Output of a DFT surrogate (not first-principles results).

1. amorphous Hf42Ti35Zr14Sc9 oxide: ML-r2SCAN+rVV10 (remark: a learned potential made the glass) mass density 6.62 g/cm3
2. melt-quenched amorphous tantalum-niobium (77 at.% Ta and 23 at.% Nb): ML-r2SCAN (remark: a learned potential made the glass) mass density 14.29 g/cm3
3. glassy germanium-antimony-sulfur (44 at.% Ge, 37 at.% Sb and 19 at.% S): ML-r2SCAN+rVV10 (remark: a learned potential made the glass) mass density 5.15 g/cm3
4. melt-quenched amorphous copper-molybdenum-zirconium-aluminum (73 at.% Cu, 15 at.% Mo, 6 at.% Zr and 6 at.% Al): ML-r2SCAN (remark: a learned potential made the glass) mass density 8.55 g/cm3